Rough figures, taken from calculations and perturbed at random.

System: a nearest-neighbor P(Ge)–P(Ge) pair in zinc-blende Si0.5Ge0.5 (F-43m, atomically ordered alloy) (remark: P_Ge–P_Ge(0) can rearrange into a lower defect; P_Ge–P_Ge can rearrange into a lower defect); functional: approximate DFT-HSE06; trap depth Ec − Et (+/0): -0.11 eV.
For a system consisting of the Al-for-Ge substitution on the amorphous side of the Ti0.33(Si,Ge)0.67/Si0.5Ge0.5 junction (sample 3, site 6, local environment: 3 Ti, 1 Ge, 2 Si), the approximate r2SCAN (Ansatz, unrelaxed, k points: 2) E_seg relative to the bulk is -0.40 eV.
Estimated trap level Et − Ev (−/2−) for the V(B) defect in c-BN (approximate DFT-HSE06): about 2.88 eV.
Evaluating the free energy of grain boundary segregation for Pt in Pd at 500 K with approximate DFT-r2SCAN gives -0.20 eV.
Method: approximate DFT-r2SCAN; property: migration energy barrier along the [1 -1 0] direction; structure: Ga migration by the vacancy mechanism in GeO2 (P42/mnm, rutile, on Ge's site, paired with a vacancy of Ge, charge -5) (remark: The guest and the vacancy have formal charges of one sign, so they may repel, and be kept together only by the definition); value: 3.12 eV.
If you need the trap level Et − Ev (+/−) for the F(O) defect in alpha-quartz SiO2 (P3221), approximate DFT-HSE06 gives about 4.96 eV.
With approximate r2SCAN with HSE06 band edges, the electron barrier height for AlAs(110) contacted by YSb (remark: this method failed a lab check: a barrier's change between two contacts on one III–V crystal; this method failed a lab check: a barrier's change between two nitrides or other such compounds on Si or Ge) is about 1.01 eV.
The conduction band offset (GaP0.375Sb0.625 relative to Hg0.5Zn0.5S0.0625Se0.9375) for the junction between Hg0.5Zn0.5S0.0625Se0.9375 and GaPSb (Sb fraction 0.625) on In0.875Al0.125P(110) (remark: this method failed a lab check: barrier for electrons), according to approximate HSE06 + SOC, is 1.02 eV.
In the approximate HSE06 + SOC description of the junction between InP and MgSeTe (Te fraction 0.1875) on InP(110), the valence band offset (InP relative to MgSe0.8125Te0.1875) is 0.8 eV.
Density functional theory with approximate r2SCAN+rVV10 with HSE06 band edges puts the conduction band offset (ZrS3 relative to Sb2Te2Se) for ZrS3 on Sb2Te2Se at about -0.46 eV.
According to approximate DFT-r2SCAN, the free energy of grain boundary segregation for Cl dissolved in Cu at 650 K equals -1.00 eV.
